Machine-learning estimates for materials that may not exist

We ran an ML model of the study of a defect (r2SCAN, against HSE06's band edges) on antimony incorporated on the tellurium sublattice in TeO2 (No. 92) (remark: further charges may be stable) and found that its defect's formation energy in mid-gap, under the growth that favours it is 0.46 eV.
We ran ML-r2SCAN+rVV10 with HSE06 band edges on Fe on Ga's site in InGa2Sb3 (Cc) (in the growth that favours it most) (remark: further charges may be stable) and found that its formation energy with Fermi level in mid gap is 1.09 eV.
We ran ML-r2SCAN with HSE06 band edges on sulfur incorporated on the oxygen sublattice in Ba8In8O19 (No. 8) (at the chemical potential limit most favorable to the defect) (remark: further charges may be stable) and found that its formation energy with Fermi level in mid gap is 1.49 eV.
When carbon incorporated on the oxygen sublattice in Ba2MgSi2O7 (No. 15) (at the chemical potential limit most favorable to the defect) is calculated with ML-r2SCAN with HSE06 band edges (remark: further charges may be stable), the formation energy with Fermi level in mid gap is 3.91 eV.
When the zirconium self-interstitial in SrScZrN3 (No. 186) (at the chemical potential limit most favorable to the defect) is calculated with ML-r2SCAN with HSE06 band edges (remark: further charges may be stable), the formation energy with Fermi level in mid gap is 3.34 eV.
We ran ML-r2SCAN with HSE06 band edges on fluorine incorporated on the oxygen sublattice in Zn2Sb2O7 (No. 15) (at the chemical potential limit most favorable to the defect) (remark: further charges may be stable) and found that its formation energy with Fermi level in mid gap is -0.58 eV.
When a copper interstitial defect in Gd3Ta12SbO36 (No. 8) (at the chemical potential limit most favorable to the defect) is calculated with ML-r2SCAN with HSE06 band edges (remark: further charges may be stable), the formation energy with Fermi level in mid gap is 0.75 eV.
We ran ML-r2SCAN+rVV10 with HSE06 band edges on the mercury self-interstitial in ordered Mg0.2Hg0.8S (No. 160) (at the chemical potential limit most favorable to the defect) (remark: further charges may be stable) and found that its formation energy with Fermi level in mid gap is 0.48 eV.
We ran ML-r2SCAN with HSE06 band edges on the lithium self-interstitial in CsLiPuO3 (No. 11) (at the chemical potential limit most favorable to the defect) (remark: further charges may be stable) and found that its formation energy with Fermi level in mid gap is 0.15 eV.
We ran ML-r2SCAN with HSE06 band edges on a bismuth vacancy defect in Bi3(TeO6)(InO3) (No. 173) (at the chemical potential limit most favorable to the defect) (remark: further charges may be stable) and found that its formation energy with Fermi level in mid gap is 2.50 eV.
We ran ML-r2SCAN+rVV10 with HSE06 band edges on a chlorine interstitial defect in Ca2MgGeS4 (No. 156) (at the chemical potential limit most favorable to the defect) (remark: further charges may be stable) and found that its formation energy with Fermi level in mid gap is 1.94 eV.
We ran ML-r2SCAN with HSE06 band edges on nickel incorporated on the indium sublattice in In2SnO5 (No. 63) (at the chemical potential limit most favorable to the defect) (remark: further charges may be stable) and found that its formation energy with Fermi level in mid gap is 1.12 eV.
We ran ML-r2SCAN with HSE06 band edges on interstitial H in MgCd3O4 (P-43m) (in the growth that favours it most) (remark: further charges may be stable) and found that its formation energy with Fermi level in mid gap is -0.45 eV.
We ran ML-r2SCAN+rVV10 with HSE06 band edges on a hydrogen interstitial defect in CdAlSbTe (No. 160) (at the chemical potential limit most favorable to the defect) (remark: further charges may be stable) and found that its formation energy with Fermi level in mid gap is 1.78 eV.
When N on Se's site in ZnBe2Se3 (Cc) (in the growth that favours it most) is calculated with ML-r2SCAN with HSE06 band edges (remark: further charges may be stable), the formation energy with Fermi level in mid gap is 1.24 eV.
When Rh on V's site in CuVO3 (R-3) (in the growth that favours it most) is calculated with ML-r2SCAN with HSE06 band edges (remark: further charges may be stable), the formation energy with Fermi level in mid gap is 1.30 eV.
We ran ML-r2SCAN+rVV10 with HSE06 band edges on a nitrogen interstitial defect in Bi4Ga2Se9 (No. 165) (at the chemical potential limit most favorable to the defect) (remark: further charges may be stable) and found that its formation energy with Fermi level in mid gap is 3.02 eV.
When interstitial Ba in Ba2MgO3 (C2/c) (in the growth that favours it most) is calculated with ML-r2SCAN+rVV10 with HSE06 band edges (remark: further charges may be stable), the formation energy with Fermi level in mid gap is 2.89 eV.
We ran ML-r2SCAN with HSE06 band edges on a hydrogen interstitial defect in PbSiC2 (No. 115) (at the chemical potential limit most favorable to the defect) (remark: further charges may be stable) and found that its formation energy with Fermi level in mid gap is 1.09 eV.
When Al on Mg's site in LaCuMgS3 (P21/m) (in the growth that favours it most) is calculated with ML-r2SCAN with HSE06 band edges (remark: further charges may be stable), the formation energy with Fermi level in mid gap is 0.68 eV.
When thallium on the sulfur site in Tl2YScS4 (No. 10) (at the chemical potential limit most favorable to the defect) is calculated with ML-r2SCAN with HSE06 band edges (remark: further charges may be stable), the formation energy with Fermi level in mid gap is 2.78 eV.
We ran an ML model of the study of a defect (r2SCAN+rVV10, against HSE06's band edges) on interstitial Li in ZnBe4Se5 (I-4) (remark: further charges may be stable) and found that its defect's formation energy in mid-gap, under the growth that favours it is 1.24 eV.
When Al on Sn's site in MgSnP2 (I-42d) is calculated with an ML model of the study of a defect (r2SCAN, against HSE06's band edges) (remark: further charges may be stable), the defect's formation energy in mid-gap, under the growth that favours it is 0.58 eV.